# ML estimates for possibly hypothetical materials (not simulated directly)

When Au on Cd's site in CdAlSbTe (R3m) is calculated with ML-r2SCAN+rVV10 with HSE06 band edges (remark: further charges may be stable), the transition level above valence band (0/-1) is 0.32 eV.
When a Si-on-N substitution (Si_N) in Ca₃Mg₃W₂N₈ (Cc) is calculated with ML-r2SCAN with HSE06 band edges (remark: further charges may be stable), the transition level above valence band (0/-1) is 2.14 eV.
When a Ta-on-W substitution (Ta_W) in Li₄WO₅ (P1̄) is calculated with ML-DD-RSH-CAM (remark: further charges may be stable), the transition level above valence band (0/-1) is 2.35 eV.
When P on Zn's site in ZnAlPSe (Pmn21) is calculated with ML-r2SCAN with HSE06 band edges (remark: further charges may be stable), the transition level above valence band (0/-1) is 1.63 eV.
We ran ML-DD-RSH-CAM on a F monovacancy (V_F) in SeF₆ (selenium hexafluoride) (C2/m) (remark: further charges may be stable) and found that its transition level above valence band (0/-1) is 8.95 eV.
When an As-on-S substitution (As_S) in Ru₃SeS₅ (P2₁2₁2₁) is calculated with ML-r2SCAN+rVV10 with HSE06 band edges (remark: further charges may be stable), the transition level above valence band (0/-1) is 0.13 eV.
We ran ML-DD-RSH-CAM on a Mg-on-Sc substitution (Mg_Sc) in ordered Sc₀.₂₅Ga₀.₇₅N (Cm) (remark: further charges may be stable) and found that its transition level above valence band (0/-1) is 0.97 eV.
When S on Sn's site in Cu2BeSnSe4 (I-4) is calculated with ML-hybrid DFT (HSE06) (remark: further charges may be stable), the transition level above valence band (0/-1) is 0.91 eV.
We ran ML-r2SCAN with HSE06 band edges on a Cr-on-Cu substitution (Cr_Cu) in CuAlCl₄ (copper(I) tetrachloroaluminate) (P4̄2c) (remark: further charges may be stable) and found that its transition level above valence band (0/-1) is 3.88 eV.
We ran ML-r2SCAN+rVV10 with HSE06 band edges on a W monovacancy (V_W) in WSe₂ (tungsten diselenide) (R3m) (remark: further charges may be stable) and found that its transition level above valence band (0/-1) is 0.42 eV.
When a Ge monovacancy (V_Ge) in InGeS (R3̄m) is calculated with ML-DD-RSH-CAM (remark: further charges may be stable), the transition level above valence band (0/-1) is 0.48 eV.
We ran ML-r2SCAN with HSE06 band edges on a Ga monovacancy (V_Ga) in ordered Ba₄GaAgTe₁.₅S₄.₅ (C2/m) (remark: further charges may be stable) and found that its transition level above valence band (0/-1) is 0.72 eV.
We ran ML-r2SCAN with HSE06 band edges on a vanadium monovacancy (v_V) in Ba₂V₂S₇ (C2/m) (remark: further charges may be stable) and found that its transition level above valence band (0/-1) is 1.32 eV.
We ran ML-r2SCAN with HSE06 band edges on a Na monovacancy (V_Na) in La₂Na₂O₂TeSe (P4mm) (remark: further charges may be stable) and found that its transition level above valence band (0/-1) is 0.21 eV.
We ran ML-r2SCAN+rVV10 with HSE06 band edges on Co on As's site in MgSnAs2 (I-42d) (remark: further charges may be stable) and found that its transition level above valence band (0/-1) is 0.68 eV.
We ran ML-hybrid DFT (HSE06) on an O-on-As substitution (O_As) in BeSnAsP (I2₁2₁2₁) (remark: further charges may be stable) and found that its transition level above valence band (0/-1) is 0.42 eV.
When a Ni-on-Mg substitution (Ni_Mg) in MgSiP₂ (magnesium silicon phosphide) (Pna2₁) is calculated with ML-r2SCAN with HSE06 band edges (remark: further charges may be stable), the transition level above valence band (0/-1) is 1.46 eV.
When interstitial Al in BaAl2Se4 (Cccm) is calculated with ML-hybrid DFT (HSE06) (remark: further charges may be stable), the transition level above valence band (0/-1) is 3.26 eV.
We ran ML-hybrid DFT (HSE06) on a La-on-Th substitution (La_Th) in Cs₂ThF₆ (Immm) (remark: further charges may be stable) and found that its transition level above valence band (0/-1) is 1.72 eV.
We ran ML-hybrid DFT (HSE06) on a Ni-on-Ga substitution (Ni_Ga) in ordered In₀.₂₅Ga₀.₇₅P (P4̄3m) (remark: further charges may be stable) and found that its transition level above valence band (0/-1) is 0.30 eV.
When a Zr-on-Dy substitution (Zr_Dy) in Dy(IO₃)₃ (dysprosium iodate) (P2₁/c) is calculated with ML-r2SCAN with HSE06 band edges (remark: further charges may be stable; 4f levels left out), the transition level above valence band (0/-1) is 3.25 eV.
When an O antisite on the Ge site (O_Ge) in Al₄GeO₄ (Cmc2₁) is calculated with ML-hybrid DFT (HSE06) (remark: further charges may be stable), the transition level above valence band (0/-1) is 2.99 eV.
We ran ML-hybrid DFT (HSE06) on a Co-on-Cd substitution (Co_Cd) in ordered Mg₀.₅Cd₀.₅Se (P4̄m2) (remark: further charges may be stable) and found that its transition level above valence band (0/-1) is 2.59 eV.
We ran ML-hybrid DFT (HSE06) on a C-on-O substitution (C_O) in MgTi₂O₂(PO₄)₂ (P2₁/c) (remark: further charges may be stable) and found that its transition level above valence band (0/-1) is 3.45 eV.
We ran ML-r2SCAN with HSE06 band edges on a Mg-on-Ge substitution (Mg_Ge) in AgLiHgGeSe₄ (I4̄) (remark: further charges may be stable) and found that its transition level above valence band (0/-1) is 0.29 eV.
We ran ML-r2SCAN+rVV10 with HSE06 band edges on a Zr monovacancy (V_Zr) in TlScZr₂Se₆ (P3̄1m) (remark: further charges may be stable) and found that its transition level above valence band (0/-1) is 0.11 eV.
When a Ge-on-B substitution (Ge_B) in Be₄BPS₄ (R3m) is calculated with ML-r2SCAN with HSE06 band edges (remark: further charges may be stable), the transition level above valence band (0/-1) is 2.57 eV.
When interstitial N in CsKMn2Ag6C12N12 (C2) is calculated with ML-r2SCAN with HSE06 band edges (remark: further charges may be stable), the transition level above valence band (0/-1) is 1.49 eV.
When a Cl-on-Se substitution (Cl_Se) in AsSe₂ (C2) is calculated with ML-hybrid DFT (HSE06) (remark: further charges may be stable), the transition level above valence band (0/-1) is 1.36 eV.
We ran ML-DD-RSH-CAM on a Li-on-Ca substitution (Li_Ca) in CaCd₃Te₂Se₂ (C2) (remark: further charges may be stable) and found that its transition level above valence band (0/-1) is 0.42 eV.
We ran ML-r2SCAN with HSE06 band edges on a Na-on-Ba substitution (Na_Ba) in KBaYSi₂O₇ (P2₁/c) (remark: further charges may be stable) and found that its transition level above valence band (0/-1) is 1.41 eV.
We ran ML-PBE0 on a Mg-on-In substitution (Mg_In) in In₂O₃ (indium(III) oxide) (Ia3̄) (remark: further charges may be stable) and found that its transition level above valence band (0/-1) is 1.16 eV.